Output of a DFT surrogate:

According to ML-r²SCAN with spin–orbit coupling, ordered Ba0.5Ca0.5F2 [P4/mmm] has a conduction-band spin-splitting coefficient α of 0.0000 eV Å.
According to ML-r²SCAN with spin–orbit coupling, NpO3Tl [Pccn] has a conduction-band spin-splitting coefficient α of 0.0000 eV Å.
At the ML-r²SCAN with spin–orbit coupling level, CsGeRbS3 [C2/m] shows a conduction-band spin-splitting coefficient α of 0.0000 eV Å.
At the ML-r²SCAN with spin–orbit coupling level, CrF6La [R-3] shows a conduction-band spin-splitting coefficient α of 0.0000 eV Å.
According to ML-r²SCAN with spin–orbit coupling, C11H19BrCo2S [P-1] has a conduction-band spin-splitting coefficient α of 0.0000 eV Å.
At the ML-r²SCAN with spin–orbit coupling level, Ba3H5Br [Cmcm] shows a conduction-band spin-splitting coefficient α of 0.0000 eV Å.
At the ML-r²SCAN with spin–orbit coupling level, Ca3Hf4HgTe12 [R-3] shows a conduction-band spin-splitting coefficient α of 0.0000 eV Å.
According to ML-r²SCAN with spin–orbit coupling, HgMn4Se5 [P3m1] has a conduction-band spin-splitting coefficient α of 0.1123 eV Å.
According to ML-r²SCAN with spin–orbit coupling, FrK2NaO2 [Pnnm] has a conduction-band spin-splitting coefficient α of 0.0000 eV Å.
According to ML-r²SCAN with spin–orbit coupling, CCuNbO5 [Pbca] has a conduction-band spin-splitting coefficient α of 0.0000 eV Å.
At the ML-r²SCAN with spin–orbit coupling level, BaFe4Mn4Se3Te6 [P3221] shows a conduction-band spin-splitting coefficient α of 0.1507 eV Å.
According to ML-r²SCAN with spin–orbit coupling, Cs2TeBr2F4 [P-1] has a conduction-band spin-splitting coefficient α of 0.0000 eV Å.
At the ML-r²SCAN with spin–orbit coupling level, F5HfSn [P21/c] shows a conduction-band spin-splitting coefficient α of 0.0000 eV Å.
At the ML-r²SCAN with spin–orbit coupling level, BaCsPS4 [Pnma] shows a conduction-band spin-splitting coefficient α of 0.0000 eV Å.
According to ML-r²SCAN with spin–orbit coupling, BaIn3O24 [Pbca] has a conduction-band spin-splitting coefficient α of 0.0000 eV Å.
According to ML-r²SCAN with spin–orbit coupling, LiS2Tl [I-42d] has a conduction-band spin-splitting coefficient α of 0.0785 eV Å.